# Surrogate-model predictions (not simulated directly)

Compound  Symmetry  Case  Theory  Remark  Ionization potential (IP) [eV]
Al₃NbO₈(100) surface  P1̄  -  ML-r2SCAN+rVV10  -  7.20
Fe₂GaSc₃La₄Te₁₄(001) surface  P2₁/c  -  ML-r²SCAN  -  4.98
Sc₂GeBiS₂I₉(012̄) surface  P1̄  -  ML-r2SCAN+D4  -  6.41
cubic Ho₂O₃(111) surface  -  -  ML-r2SCAN+rVV10  4f levels left out  5.75
Sr2ZnAs2  Ibam  (010) surface  ML-r2SCAN+rVV10  -  3.15
MoHgO₄(111) surface  C2/c  -  ML-r2SCAN+U  -  7.77
In2Ga3O6N  Ibca  (110) surface  ML-r²SCAN  -  6.01
Ga3N2Au2F11  C2/c  (201) surface  ML-r2SCAN+rVV10  -  7.39
CaBa₂Te₃(0001) surface  P3̄m1  -  ML-r2SCAN+rVV10  -  3.95
VLaSr₂O₆(130) surface  Cmc2₁  -  ML-r²SCAN  -  4.75
Cr₂LaKO₈(110) surface  C2/m  -  ML-r2SCAN+rVV10  -  7.41
Cd₃MnTe₄(101) surface  I4̄2m  -  ML-r2SCAN+rVV10  -  5.49
Mg3WN4  P-1  (100) surface  ML-r²SCAN  -  4.81
ScBaF₅(111) surface  C2/c  -  ML-r²SCAN  -  8.49
BeTl₂SiTe₄(001) surface  I4̄2m  -  ML-r2SCAN+rVV10  -  4.49
H₄PbBr₂NCl(100) surface  P2₁/c  -  ML-r²SCAN  -  6.61